# Surrogate-model predictions for known or invented materials (not first-principles results)

amorphous Hf0.86Al0.13Ta0.01Ox; ML-r2SCAN with HSE06's shift (remark: a learned potential made the glass; this method failed a lab check); predicted Tauc gap 5.5 eV
YAs3O9 (space group P-1); ML-r2SCAN+U and HSE06; static permittivity 7
Ba2GeO4 (space group I213); ML-r2SCAN; bulk modulus 69 GPa
junction between InGaAs (In fraction 0.3125) and InGaSb (In fraction 0.1875), pseudomorphic on AlP(001); ML-HSE06 + SOC (remark: this method failed a lab check); electron barrier from the first layer into the second 0.0 eV
Ba2AgSb (space group Fm-3m); ML-r2SCAN+rVV10; hole mass 0.20 m_e
KZr2TiN4 (space group Pm); ML-r2SCAN; bulk modulus 158 GPa
NiYN (space group P-62m); ML-r2SCAN; plasma frequency 1.6 eV
NaB4C2N3 (space group C2/c); ML-r2SCAN; mean electron mass 0.6 m_e
InAgSe2 (space group P-4m2), (001) face; ML-r2SCAN+rVV10; ionization energy 5.5 eV
Nb3TiTe6 (space group P6322), (11-20) face; ML-r2SCAN+rVV10; surface energy 1.0 J/m2
Ag4Ta11 (space group P-1), (01-2) face; ML-r2SCAN; work function 4.4 eV
Na3YP2O8 (space group I-4m2); ML-r2SCAN; hole mass 5 m_e
CdCr2P4O14 (space group P-1), (111) face, from the bulk band edges; ML-HSE06; ionization energy 8.5 eV
InAs0.25P0.75/In0.875Al0.125As0.1875P0.8125 on GaSb(001); ML-HSE06 + SOC (remark: this method failed a lab check); hole barrier from the first layer into the second 0.0 eV
monoclinic HfO2(111)/monoclinic InVO4(11-1) heterostructure; ML-r2SCAN+rVV10 with HSE06 band edges; valence offset (film less substrate) 0.1 eV
Sn12LaSr3O15N (space group P3); ML-r2SCAN; predicted band gap 1.9 eV
BiTlNi3S2 (space group P21/c); ML-HSE06; predicted band gap 0.0 eV
Al3Mg4AuLa2 (space group P-4m2); ML-r2SCAN; energy of formation -0.4 eV/atom
Au3RhSnMg5Ca (space group C2/m); ML-r2SCAN+rVV10; bulk modulus 72 GPa
Ta2Sr4O9 (space group P63/m), point defect Hf_Ta, under the most favorable growth conditions for the defect; ML-r2SCAN with HSE06 band edges (remark: further charges may be stable); formation energy with Fermi level in mid gap -0.3 eV
PtIr2Zr (space group P4/mmm); ML-r2SCAN; energy of formation -0.9 eV/atom
WFe3Mg2 (space group P63/mmc); ML-r2SCAN; plasma frequency 2.4 eV
Y2TlCsS4 (space group P-6m2); ML-HSE06; predicted band gap 2.7 eV
CaPdF6(12-32)/K2Pt(110) heterostructure, lattice match 2; ML-r2SCAN+rVV10 with HSE06 band edges; valence offset (film less substrate) -3.2 eV